Machine-learning estimates, not calculations

{"formula": "silicon-I", "case": "pair made of a scandium substitutional and a sulfur substitutional", "xc": "ML-HSE06", "pairing energy ((S_Si-Sc_Si)^{0} formed from S_Si^{+1} + Sc_Si^{-1}, energy cost of separating the pair) [eV]": 1.57}